Output of a DFT surrogate for possibly hypothetical materials.

Calculations on Ni(001) on TaN-ended Ta2N(11−21) (ε-Fe2N structure) with ML-r²SCAN+rVV10 (remark: this method failed a lab check) yield a work of separation of 4.6 J/m².
Calculations on RbCuThS3 (Cmcm) (at 300 K) with ML-r²SCAN+rVV10 yield a lattice thermal conductivity κl in the absence of isotopic disorder of 2.1 W m⁻¹ K⁻¹.
With ML-r2SCAN, we obtain for La in Rh at 650 K a free energy of solute segregation to grain boundaries of -1.8 eV.
With ML-r²SCAN+rVV10 with HSE06 band edges, we obtain for cubic NaF(100) on top of monoclinic InGa3N4(010) [wurtzite (11-20)] a VBM of NaF relative to InGa3N4 of -4.6 eV.
With ML-r²SCAN+rVV10, we obtain for glassy aluminum zirconium silicon oxide (Zr/(Al+Zr+Si) = 0.31, Si/(Al+Zr+Si) = 0.26) (remark: a learned potential made the glass) a ρ of 3.7 g/cm^3.
With ML-HSE06, we obtain for substitutional chlorine on the oxygen site in germanium dioxide (GeO2) (P21/c, monoclinic) (remark: further charges may be stable) a (+1/0) charge transition level above the VBM of 3.9 eV.
With ML-r2SCAN, we obtain for BaH2InPb (Cmme, orthorhombic) an estimated band gap of 0.0 eV.
Calculations on Al2N3Ti5 (Ima2, orthorhombic) with ML-r2SCAN yield a room-temperature resistivity of 57 micro-ohm cm.